Task: estimate the ML-HSE result for the (120) surface of Cu2ZnGeS4 (Pmn21) (from the bulk band edges).
Answer: ionization energy 5.68 eV

Task: estimate the ML-r²SCAN result for Ca₃Al₂TeO₉ (P6₃mc).
Answer: hole mass 2.34 m_e

Q: What does ML-r2SCAN with HSE06 band edges give for NbB2 on SiGe(110) (remark: this method failed a lab check)?
A: The electron barrier is 0.63 eV.

Task: estimate the ML-r²SCAN result for glassy Al₂O₃–SiO₂–La₂O₃ (38.3 mol% Al₂O₃, 43.8 mol% SiO₂, 18 mol% La₂O₃) (remark: a learned potential made the glass).
Answer: estimated gap with tail states 4.31 eV